Estimated by a model fitted to DFT

## monoclinic hafnia in No. 14, Al–K complex (Al<sub>Hf</sub>–K<sub>i</sub>)
surrogate HSE06 hybrid DFT results
remark: shallow levels aren't counted
transition level ε(+/0) measured from the VBM: 0.62 eV

## 3C-silicon carbide, Sn–vacancy pair moving on the C sublattice, charge state +1
ML-estimated r2SCAN meta-GGA results
migration barrier: 7.15 eV